Machine-learning estimates, not calculations

Calculations on a F_i interstitial beside a Be atom at an interstitial site in C (Fd-3m) with ML-predicted HSE06 (remark: shallow levels aren't counted) yield a thermodynamic 0/-1 level above the valence band of 4.61 eV.
With ML-predicted r2SCAN, we obtain for the +4 state of interstitial Ru in AlN (wurtzite) a migration barrier of 2.7 eV.
Calculations on Li hopping via vacancies in GaN (P63mc) (wurtzite, on Ga's site, paired with a vacancy of Ga, charge -5) with ML-estimated HSE06 yield a diffusion barrier of 1.96 eV.
Calculations on Ta_int in charge state +3 in TiO2 (rutile) with surrogate HSE06 yield a migration energy of 1.73 eV.
Calculations on C at a site normally held by Si with the Si_i defect as its nearest neighbour in diamond cubic Si (Fd-3m) with surrogate HSE06 yield an energy lowering upon pairing, C_Si(0) + Si_i(-1) → C_Si–Si_i(-1) of 1.48 eV.
Calculations on the first-neighbour pair formed by an extra Mn atom between lattice sites and Hf occupying one Si site in Si2N2O (Cmc21) with ML-HSE06 yield a binding energy of the neutral pair of 0.67 eV.
Calculations on Ta occupying one Sn site next to one K atom in place of a host Sn atom in rutile SnO2 with ML-predicted HSE06 yield a binding energy (positive if they attract) (Fermi level at the conduction band's bottom) of 1.63 eV.
With estimated r2SCAN, we obtain for diffusing He interstitials in TiN (rock-salt) a migration barrier of 0.68 eV.
With ML-estimated HSE06, we obtain for an oxygen interstitial beside zinc at a boron site in bulk hexagonal BN a binding energy (positive if they attract) (Fermi level at the conduction band's bottom) of -0.81 eV.
With ML-estimated HSE06, we obtain for P occupying one O site with Be substituting for Ge as its nearest neighbour in quartz-type GeO2 (remark: shallow levels aren't counted) a transition level for -1/-2 relative to the VBM of 4.72 eV.
With ML-predicted HSE06, we obtain for Li on Al's site next to interstitial C in rhombohedral perovskite LaAlO3 a binding energy of the pair in charge state -3 of 0.06 eV.
Calculations on Fe in interstitial configuration in the +2 charge state in bulk 2H-WSe2 with ML-HSE06 yield a long-range migration barrier of 0.98 eV.
Calculations on a complex of a V_Sn vacancy and interstitial C in α-SnO with ML-estimated HSE06 yield a binding energy with pair and constituents neutral of 3.86 eV.
Calculations on Cd in place of one Hf atom paired with a H interstitial in monoclinic HfO2 with ML-HSE06 yield a binding energy (positive if they attract) (Fermi level at mid-gap) of 1 eV.
Calculations on interstitial Sr diffusion in SiC (F-43m) (3C, charge +2) with ML-predicted r2SCAN yield a kinetic barrier to long-range diffusion of 2.25 eV.
Calculations on the Mo_Be-S_O complex in wurtzite BeO with ML-estimated HSE06 yield a binding energy of the complex formed via Mo_Be(0) + S_O(0) → Mo_Be–S_O(0) of 0.93 eV.
Calculations on P at a site normally held by O with a single In atom replacing Zn as its nearest neighbour in wurtzite ZnO with ML-estimated HSE06 yield a binding energy (positive if they attract) (between neutral defects) of 1.88 eV.
With ML-predicted HSE06, we obtain for the Fe_Zn-N_Se pair in zinc-blende ZnSe (F-43m) a binding energy when E_F lies at the valence band's top of 0.74 eV.
With ML-HSE06, we obtain for F on O's site next to Si on Zr's site in Hf0.5Zr0.5O2 in hafnia's polar orthorhombic form, with Hf and Zr in alternate (001) planes a pair binding energy (F_O(-1) + Si_Zr(-2) + 2 e⁻ → F_O–Si_Zr(-5)) of 1.1 eV.
With estimated HSE06, we obtain for an In_Ga substitution paired with an extra, interstitial Cl atom in β-Ga2O3 an energy released by the reaction In_Ga(0) + Cl_i(+1) → In_Ga–Cl_i(+1) of 0.07 eV.
Calculations on the C_O-Mo_Ti complex in tetragonal SrTiO3 (I4/mcm) with ML-predicted HSE06 (remark: shallow levels aren't counted) yield a 0/-1 transition level relative to the CBM (downward) of 0.38 eV.
Calculations on C on Si moving with a neighbouring V_Si in TiSi2 (C54) with estimated r2SCAN yield a kinetic barrier to long-range diffusion of 0.92 eV.
With ML-predicted HSE06, we obtain for an extra K atom between lattice sites in the first coordination shell of Y on the Si sublattice in alpha-quartz SiO2 (P3221) a neutral-state association energy of 6.97 eV.
With ML-estimated HSE06, we obtain for a complex of one Sn atom in place of a host Hf atom and one Cd atom in place of a host Si atom at nearest-neighbour separation in HfSiO4 (I41/amd) a binding energy of the complex formed via Cd_Si(-2) + Sn_Hf(-2) → Cd_Si–Sn_Hf(-4) of -1.05 eV.